ML-r2SCAN meta-GGA predicts that In2Ti2K5Cs6F25 [Fm-3m, no. 225] has an estimated least direct gap with spin-orbit coupling of 4.77 eV.
ML-HSE06 hybrid DFT gives YBeTlS3 [Cmcm, no. 63] an estimated least direct gap with spin-orbit coupling of 3.14 eV.
ML-GW (G₀W₀@r2SCAN) gives GeSn2F6 [P-1, no. 2] an estimated least direct gap with spin-orbit coupling of 5.78 eV.
ML-r2SCAN+rVV10 predicts that TmOCl [P4/nmm, no. 129] (remark: 4f levels left out) has an estimated least direct gap with spin-orbit coupling of 5.49 eV.
ML-GW (G₀W₀@r2SCAN) predicts that VEu3CaSi3O14 [Cc, no. 9] has an estimated least direct gap with spin-orbit coupling of 2.73 eV.
ML-HSE06 hybrid DFT gives Mg4Al5SiBi3P4 [P-1, no. 2] an estimated least direct gap with spin-orbit coupling of 1.04 eV.
ML-HSE06 hybrid DFT gives GaSnO4Sc [Pnma, no. 62] an estimated least direct gap with spin-orbit coupling of 3.27 eV.
ML-r2SCAN meta-GGA gives HfAg2F6 [P-62m, no. 189] an estimated least direct gap with spin-orbit coupling of 2.89 eV.
ML-GW (G₀W₀@r2SCAN) predicts that Ni6Lu2Al4O15 [C2] has an estimated least direct gap with spin-orbit coupling of 3.76 eV.
ML-r2SCAN+rVV10 gives C14H14CoN8O2 [P2_1/c, no. 14] an estimated least direct gap with spin-orbit coupling of 1.39 eV.
ML-r2SCAN meta-GGA predicts that Lu2HgO4 [C2/m] has an estimated least direct gap with spin-orbit coupling of 2.64 eV.
ML-r2SCAN+rVV10 predicts that Li2ZnAt4 [I-42m] has an estimated least direct gap with spin-orbit coupling of 1.99 eV.